ML-HSE06 hybrid DFT gives Cl on S's site in Cd2SeS (P3m1) (remark: further charges may be stable) a (+1/0) CTL above the VBM of 1.7 eV.